Machine-learning estimates, not calculations

crystal  method  remark  result
cubic ScSe (100) on top of tetragonal CoPt (001)  estimated r²SCAN+rVV10  -  work of separation per unit area 2.6 J m-2
C2/m TiO(001) on P-6m2 ZrTe(10-10)  estimated r²SCAN+rVV10  -  work of separation per unit area 1.2 J m-2
C15 YNi2 (110) on top of delafossite PtCoO2 (0001)  estimated r²SCAN+rVV10  -  work of separation per unit area 5.7 J m-2
P63/mcm Hf5Si3(0001) on F-43m CuBr(111)A  estimated r²SCAN+rVV10  this method failed a lab check: work of separation  work of separation per unit area 2.7 J m-2
Ti(0001) on Ta-ended TaN(10−11) (tungsten carbide structure)  estimated r²SCAN+rVV10  this method has passed no lab check, and failed one on pairs that react  interface separation energy 4.6 J m-2
P4/nmm ZrSiSe(001) on Fd-3m C(110)  estimated r²SCAN+rVV10  this method failed a lab check: work of separation  work of separation per unit area 1.2 J m-2
interface between Ti (0001) and HfGeO4 (112)  estimated r²SCAN+rVV10  this method failed a lab check: a work of adhesion's change between two substrates  interface separation energy 3.9 J m-2
cubic YPt3 (110) on top of cubic Nb3Al2C (110)  estimated r²SCAN+rVV10  -  work of separation per unit area 5.3 J m-2